Approximate values: calculated results with some random noise added.

Result for the Al_Si-Al_Si associate in β-Si₃N₄ (P6₃/m), approximate HSE06 level, binding energy (neutral pair from neutral constituents, > 0 is attractive): 0.62 eV.
In the case of the Ge_Si-Oᵢ associate in quartz (SiO₂) (P3₂21), the binding energy (neutral pair from neutral constituents, > 0 is attractive) from approximate HSE06 is about 0.45 eV.
The approximate HSE06 binding energy (neutral pair from neutral constituents, > 0 is attractive) for the Cl_O-Na_Cu associate in cuprite (Cu₂O) is about -0.07 eV.
Note on the Mg_In-N_O associate in c-In₂O₃: binding energy (neutral pair from neutral constituents, > 0 is attractive) with approximate HSE06 is about 1.80 eV.
[approximate HSE06] The binding energy (neutral pair from neutral constituents, > 0 is attractive) for the Ti_Al-Zn_Al associate in corundum (Al₂O₃) is 3.65 eV.
Next is the Si_Ga-V_Ga associate in monoclinic Ga₂O₃ (remark: Si_Ga–v_Ga can rearrange into a lower defect; v_Ga can rearrange into a lower defect), where approximate HSE06 puts the binding energy (neutral pair from neutral constituents, > 0 is attractive) at 3.0 eV.
Modelling the Mg_Zn-Sn_Ga associate in InGaZnO₄ (P2/m, an ordered alloy) with approximate HSE06, one finds that the binding energy (neutral pair from neutral constituents, > 0 is attractive) is about 0.28 eV.
The approximate HSE06 number for the binding energy (neutral pair from neutral constituents, > 0 is attractive) of the C_Si-Nᵢ associate in 4H-SiC (P6₃mc) (remark: C_Si–N_i(0) can rearrange into a lower defect; C_Si–N_i can rearrange into a lower defect; N_i can rearrange into a lower defect) is 1.97 eV.
Property: binding energy (neutral pair from neutral constituents, > 0 is attractive); system: the Ge_Zr-V_Zr associate in baddeleyite (ZrO₂) (remark: the host may rearrange around Ge_Zr–v_Zr(0); the host may rearrange around v_Zr(0); v_Zr can rearrange into a lower defect); approximate HSE06 value: 0.6 eV.
The approximate HSE06 number for the binding energy (neutral pair from neutral constituents, > 0 is attractive) of the C_O-Ga_Hf associate in HfZrO₄ (Pc, an ordered alloy) is 4.6 eV.
Approximate HSE06 | the S_C-S_C associate in 4H-SiC | binding energy (neutral pair from neutral constituents, > 0 is attractive) | about -0.16 eV
Result for Cl on S's site next to interstitial H in zinc-blende ZnS (F-43m), approximate HSE06 level, binding energy (neutral pair from neutral constituents, > 0 is attractive): about 2.34 eV.
The short answer is that the approximate HSE06 binding energy (neutral pair from neutral constituents, > 0 is attractive) for the N_O-Znᵢ associate in B4 ZnO is about 2.34 eV.
The approximate HSE06 number for the binding energy (neutral pair from neutral constituents, > 0 is attractive) of the Lu_Hf-Zr_Hf associate in baddeleyite-type HfO₂ is 0.2 eV.
The approximate HSE06 binding energy (neutral pair from neutral constituents, > 0 is attractive) for the Ba_Hf-Sc_Hf associate in m-HfO₂ (remark: the host may rearrange around Ba_Hf–Sc_Hf(0); the host may rearrange around Ba_Hf(0)) is 1.08 eV.
System: the Ga_Al-S_N associate in wurtzite AlN; functional: approximate HSE06; binding energy (neutral pair from neutral constituents, > 0 is attractive): about 0.31 eV.
Within approximate HSE06, the binding energy (neutral pair from neutral constituents, > 0 is attractive) for K on Sn's site next to Na on Sn's site in alpha-SnO (P4/nmm) comes to about -0.50 eV.
For the binding energy (neutral pair from neutral constituents, > 0 is attractive) of the Y_Hf-Hᵢ associate in hafnon (HfSiO₄), approximate HSE06 yields about 6.3 eV.
